Properties predicted by machine learning for known or invented materials (not first-principles results):

amorphous SiO2/HfO2 interface modified by an oxide layer of 75 at.% Mo and 25 at.% Zr on a cation basis by ML-r²SCAN (remark: a learned potential made the glass; this method failed a lab check; the HfO2 is largely crystalline) -> Vth change -0.212 V
orthorhombic Mg8RhIr2 in Immm, orthorhombic by ML-r²SCAN -> B_0 81 GPa
Rh (001) in contact with Li-terminated LiAlO2 (101) by ML-r2SCAN+rVV10 with HSE06 band edges -> Φ_Bn 2.84 eV
trigonal Ge2TeO in P3m1, trigonal by ML-r2SCAN and r2SCAN+rVV10 -> optical permittivity ε_opt 11.9
cubic Be27PoS26 in F-43m, cubic by ML-r2SCAN+rVV10 -> B_0 97 GPa
Li3Al3SbNTe2Br2 in Pmm2 by ML-HSE06 -> estimated electronic band gap 1.53 eV
YZrOs4 in P63mc by ML-r²SCAN -> estimated electronic band gap 0.00 eV
Cs4Te3S3 in P21/m by ML-r2SCAN and r2SCAN+rVV10 -> ε(0) 8.9